Estimated by a model fitted to DFT

With estimated HSE06, we obtain for the complex formed by a Fe-on-Ga substitution and a C interstitial in hexagonal gallium nitride a pair binding energy for E<sub>F</sub> = E<sub>v</sub> + E<sub>g</sub>/2 (positive if bound) of 0.82 eV.
With ML-estimated HSE06, we obtain for N on O's site next to P on O's site in α-quartz SiO2 (P3221) a pair binding energy for N<sub>O</sub><sup>•</sup> + P<sub>O</sub><sup>•••</sup> → (N<sub>O</sub>–P<sub>O</sub>)<sup>••••</sup> (positive if bound) of 2.23 eV.
With surrogate HSE06, we obtain for Ge on Ga's site next to interstitial Ni in β-Ga2O3 (C2/m) a pair binding energy for Ge<sub>Ga</sub><sup>•</sup> + Ni<sub>i</sub><sup>••</sup> → (Ge<sub>Ga</sub>–Ni<sub>i</sub>)<sup>•••</sup> (positive if bound) of -0.87 eV.
Calculations on a vacancy of Hf next to interstitial O in monoclinic HfO2 (P21/c) with ML-predicted HSE06 yield a pair binding energy for V<sub>Hf</sub><sup>×</sup> + O<sub>i</sub><sup>•</sup> → (V<sub>Hf</sub>–O<sub>i</sub>)<sup>•</sup> (positive if bound) of 2.09 eV.
Calculations on the complex formed by substitutional Au and substitutional Au in silicon-I with ML-HSE06 yield a pair binding energy for Au<sub>Si</sub>′ + Au<sub>Si</sub>′ → (Au<sub>Si</sub>–Au<sub>Si</sub>)′′ (positive if bound) of 1.27 eV.
With estimated HSE06, we obtain for the complex formed by a Mg-on-Al substitution and a Te-on-O substitution in corundum (alumina) a pair binding energy for Mg<sub>Al</sub>′ + Te<sub>O</sub><sup>•••</sup> → (Mg<sub>Al</sub>–Te<sub>O</sub>)<sup>••</sup> (positive if bound) of 2.06 eV.
Calculations on the complex formed by an As-on-Ga antisite and a Fe-on-Ga substitution in zinc-blende gallium arsenide with estimated HSE06 yield a pair binding energy for E<sub>F</sub> = E<sub>v</sub> + E<sub>g</sub>/2 (positive if bound) of 0.39 eV.
With ML-predicted HSE06, we obtain for the complex formed by a H interstitial and a Na interstitial in hafnium silicate (I4<sub>1</sub>/amd, No. 141) a pair binding energy for H<sub>i</sub>′ + Na<sub>i</sub><sup>•</sup> → (H<sub>i</sub>–Na<sub>i</sub>)<sup>×</sup> (positive if bound) of 0.85 eV.
With ML-HSE06, we obtain for the complex formed by an Ag-on-In substitution and a Zn-on-In substitution in c-indium oxide a pair binding energy for Ag<sub>In</sub><sup>×</sup> + Zn<sub>In</sub><sup>×</sup> → (Ag<sub>In</sub>–Zn<sub>In</sub>)<sup>×</sup> (positive if bound) of 0.93 eV.
Calculations on the complex formed by an O-on-C substitution and a Be interstitial in 4H-silicon carbide with ML-estimated HSE06 yield a pair binding energy for O<sub>C</sub><sup>••</sup> + Be<sub>i</sub><sup>×</sup> → (O<sub>C</sub>–Be<sub>i</sub>)<sup>••</sup> (positive if bound) of 1.1 eV.
Calculations on the complex formed by a F-on-S substitution and a Zr-on-W substitution in 2H-tungsten disulfide (P6<sub>3</sub>/mmc, No. 194) with surrogate HSE06 yield a pair binding energy for F<sub>S</sub><sup>•</sup> + Zr<sub>W</sub>′ → (F<sub>S</sub>–Zr<sub>W</sub>)<sup>×</sup> (positive if bound) of 1.51 eV.
With ML-HSE06, we obtain for the complex formed by an As-on-Zr substitution and an O-site vacancy in monoclinic zirconia a pair binding energy for As<sub>Zr</sub>′ + V<sub>O</sub><sup>×</sup> → (As<sub>Zr</sub>–V<sub>O</sub>)′ (positive if bound) of 1.63 eV.
Calculations on the complex formed by a Li-on-Ti substitution and a Re-on-Ti substitution in rutile (titanium dioxide) with estimated HSE06 yield a pair binding energy for E<sub>F</sub> = E<sub>v</sub> + E<sub>g</sub>/2 (positive if bound) of 0.81 eV.
Calculations on the complex formed by a Si-on-Ca substitution and a H interstitial in cubic calcium fluoride with ML-estimated HSE06 yield a pair binding energy for Si<sub>Ca</sub><sup>••</sup> + H<sub>i</sub>′ → (Si<sub>Ca</sub>–H<sub>i</sub>)<sup>•</sup> (positive if bound) of 3.9 eV.
With surrogate HSE06, we obtain for the complex formed by a La-on-Zr substitution and a Zr-site vacancy in HZO (Pc, No. 7) (ordered alloy structure) a pair binding energy for Fermi level at the host's own trapped hole's level (positive if bound) of 1.32 eV.
With ML-estimated HSE06, we obtain for the complex formed by substitutional Be and a Ni interstitial in diamond (carbon) a pair binding energy for neutral pair from neutral constituents (positive if bound) of 4.96 eV.